Formula	Symmetry	System	Theory	Remark	Result
a-S$_{0.64}$Ge$_{0.23}$As$_{0.13}$	-	-	ML-r²SCAN+rVV10	a learned potential made the glass	mass density (ρ) 2.79 g/cm3
a-Bi$_{0.67}$Te$_{0.33}$O$_{1.67}$	-	-	ML-r²SCAN+rVV10	a learned potential made the glass	mass density (ρ) 7.55 g/cm3
LaPd$_{3}$(110) on a La$_{2}$SiO$_{5}$(010) substrate	-	-	ML-r²SCAN+rVV10	this method failed a lab check	work of separation (WoS) 1.33 J/m^2
a-S$_{0.73}$N$_{0.11}$Sb$_{0.08}$Se$_{0.08}$	-	-	an ML model of a learned potential	-	mass density (ρ) 2.75 g/cm3
Ba$_{2}$Si$_{2}$Bi$_{2}$P	No. 12	-	ML-r²SCAN+rVV10	-	enthalpy of formation -0.61 eV per atom
intermetallic Y$_{4}$Ir$_{3}$Pd	No. 123	-	ML-DFT (r2SCAN)	-	enthalpy of formation -0.89 eV per atom
CdBe$_{4}$S$_{5}$ (cadmium beryllium sulfide)	No. 82	temperature: 300	ML-DFT (r2SCAN)	-	isotope-pure κ$_{ph}$ at T = 300 K, averaged over directions (BTE, r2SCAN) 15.8 W m-1 K-1
a-Se$_{0.49}$As$_{0.35}$Ga$_{0.08}$Si$_{0.08}$	-	-	ML-r²SCAN+D3	a learned potential made the glass	predicted electronic gap not counting tail states 1.68 eV
intermetallic Hf$_{3}$Zr$_{2}$In	No. 65	-	ML-DFT (r2SCAN)	-	shear modulus 46.4 GPa
WO$_{3}$(001) on a LuVO$_{4}$(110) substrate, lattice match 2	-	-	ML-r²SCAN+rVV10	this method failed a lab check	work of separation (WoS) 0.76 J/m^2
Fr$_{2}$K$_{28}$Sn$_{3}$Sb$_{14}$ (francium potassium tin antimonide)	No. 155	-	ML-r²SCAN and r²SCAN+rVV10	-	electronic part of the relative permittivity (ε$_{el}$) 6.20
Al (aluminum)	-	dilute-limit Fe incorporation	ML-DFT (r2SCAN)	-	impurity solution energy relative to its pure element -0.44 eV
intermetallic Zr$_{5}$Ni$_{2}$Al$_{3}$	No. 63	-	ML-DFT-PBEsol	-	room-temperature resistivity 128 μΩ cm
amorphous aluminum silicon oxynitride (Al$_{0.6}$Si$_{0.4}$O$_{1.434}$N$_{0.177}$)	-	-	an ML model of a learned potential	-	mass density (ρ) 2.70 g/cm3
Y$_{4}$GeS$_{3}$	No. 139	-	ML-hybrid DFT (HSE06)	-	predicted bandgap 0.00 eV
ordered K$_{0.5}$Na$_{0.5}$ScCl$_{4}$	No. 1	-	ML-r²SCAN+rVV10	-	predicted bandgap 4.02 eV